Task: estimate the ML-r²SCAN with hybrid band edges result for amorphous Ga0.5Ta0.5O1.22N0.52 on GaN (remark: a learned potential made the glass; this method failed a lab check).
Answer: electron injection barrier 1.00 eV

Task: estimate the ML-r²SCAN with hybrid band edges result for a GaN channel with an a-Hf0.8Ge0.2O2 dielectric (remark: a learned potential made the glass; this method failed a lab check).
Answer: electron injection barrier 1.86 eV